Approximate values from a learned model.

compound, symmetry, system, functional, result
CaGa2Se4, Cccm, -, ML-DFT-r2SCAN, electron mass (along c) 0.4 m_e
Hf41Al23, Cmcm, neutral Hf vacancy, ML-DFT-r2SCAN, change of the net moment by a vacancy 0.00 μB
MgZn2-type TbRe2, -, -, ML-DFT-r2SCAN, Young's modulus 129 GPa
La4Au, Pm-3m, -, ML-DFT-r2SCAN, reflectance (450 nm) 68 %
InRhO3 perovskite, -, -, ML-DFT-r2SCAN, electron polaron binding 40 meV
CoNiZnSb, P4mm, -, ML-DFT-r2SCAN, elastic constant (C66) 58 GPa
HoGaBr6, C2/m, -, ML-r2SCAN+rVV10, distance to the next conduction band 1.1 eV
Cu5Au2Ga, I4/mmm, -, ML-DFT-r2SCAN, Debye temperature 250 K
Ca2Sc2ZnAg6Rh4, Amm2, -, ML-DFT-r2SCAN, interband ε2 (1.25 eV) 29
SrNi(SO4)2, R-3, evaluated at temperature T = 300 K, ML-r2SCAN+U, heat capacity weighted anharmonic linewidth percent of frequency 2.8
Gd2AgGaO5, P31m, -, ML-DFT-HSE06, predicted least direct gap 3.4 eV
KMg6ScTe8, P-3m1, -, ML-r2SCAN+rVV10, magnetic moment 0.00 μB per atom